A fitted model's guesses for materials that may not exist (not simulated directly):

Q: What does ML-r²SCAN+rVV10 give for MgSc₄Ti₂Cu in P4/mmm?
A: The formation energy per atom is 0.02 eV atom⁻¹.

Q: What does ML-optB86b-vdW give for ZnPtC in I4/m?
A: The formation energy per atom is 0.03 eV atom⁻¹.

Q: What does ML-DFT-r2SCAN give for Y3Al6C8 in P-31m?
A: The formation energy per atom is -0.28 eV atom⁻¹.

Q: What does ML-DFT-r2SCAN give for Ir₅In₆ in Immm?
A: The formation energy per atom is -0.17 eV atom⁻¹.

Task: estimate the ML-DFT-r2SCAN result for CaIrInGe₂ in P4/nmm.
Answer: formation energy per atom -0.52 eV atom⁻¹

Task: estimate the ML-DFT-r2SCAN result for Lu2Sb6Ir2Pt5Au2 in P63mc.
Answer: formation energy per atom -0.59 eV atom⁻¹

Q: What does ML-DFT-r2SCAN give for VWSc₂ in Pmmm?
A: The formation energy per atom is 0.09 eV atom⁻¹.

Q: What does ML-DFT-r2SCAN give for Li₂Nb₁₃SiPd₈ in C2?
A: The formation energy per atom is -0.26 eV atom⁻¹.